Approximate values from a learned model for known or invented materials:

| formula | space group | theory | azimuthally averaged tensile surface stress [N/m] |
|---|---|---|---|
| orthorhombic Y4SbP3(100) | Cmmm | ML-r2SCAN+rVV10 | 1.30 |